Values estimated by a neural network for real and hypothetical materials (not first-principles results):

FrNi₂F₆ (#227) was studied in ML-r2SCAN+U, where its v_l equals 4.68 km/s.
AlGa₂Fe₃Ge₃ (#6) was studied in ML-DFT-r2SCAN, where its v_l equals 5.36 km/s.
Rb₂NaNbS₄ (#70) was studied in ML-r2SCAN+rVV10, where its v_l equals 3.33 km/s.
Within ML-DFT-r2SCAN, Hf₁₅Mg₅Zr₄Sc₆N₃₀ (#8) is found to have a v_l of 7.13 km/s.
Ag(AsF6)F (Imma) was studied in ML-DFT-r2SCAN, where its v_l equals 2.62 km/s.
Within ML-r2SCAN+U, Sr3Lu2Ga4Cu3Sn4O24 (P-1) is found to have a v_l of 6.10 km/s.
Within ML-DFT-r2SCAN, Mg₄Ge₃OsF₂₄ (#52) is found to have a v_l of 4.40 km/s.
Mg₂Ge₃O₈ (#186) was studied in ML-r2SCAN+U, where its v_l equals 7.39 km/s.
Within ML-DFT-r2SCAN, Ca₆Al₁₇Cu₆Mo₄ (#12) is found to have a v_l of 6.39 km/s.
Within ML-DFT-r2SCAN, Sr2Y2Ga6Ge2Pd3 (P3m1) is found to have a v_l of 4.38 km/s.
Within ML-DFT-r2SCAN, Ni₂PbV (#225) is found to have a v_l of 4.25 km/s.
BaCo(SeO4)2 (P-1) was studied in ML-r2SCAN+U, where its v_l equals 4.25 km/s.
InAlSiF₆ (#156) was studied in ML-DFT-r2SCAN, where its v_l equals 3.38 km/s.
Within ML-DFT-r2SCAN, Mn5In3Ga6S20 (Pmmm) is found to have a v_l of 4.99 km/s.
Within ML-DFT-r2SCAN, Y₄O₅ (#87) is found to have a v_l of 6.73 km/s.
RuOCl2 (Immm) was studied in ML-r2SCAN+rVV10, where its v_l equals 4.84 km/s.
Within ML-DFT-r2SCAN, Sc₄ZrPt₅ (#71) is found to have a v_l of 4.24 km/s.
Within ML-DFT-r2SCAN, Ca₂MgSi₂O₇ (#14) is found to have a v_l of 7.04 km/s.
Within ML-DFT-r2SCAN, Zr2MnPr (P4/mmm) is found to have a v_l of 3.99 km/s.
LaYCrN4 (P21/m) was studied in ML-DFT-r2SCAN, where its v_l equals 5.34 km/s.
Within ML-DFT-r2SCAN, UZr₈Ga₄ (#123) is found to have a v_l of 4.73 km/s.
Within ML-DFT-r2SCAN, ZrMnPt (#44) is found to have a v_l of 4.60 km/s.
Within ML-DFT-r2SCAN, SmRhGe (#198) is found to have a v_l of 3.88 km/s.
Within ML-DFT-r2SCAN, BaCe2ZnS5 (I4/mcm) is found to have a v_l of 4.71 km/s.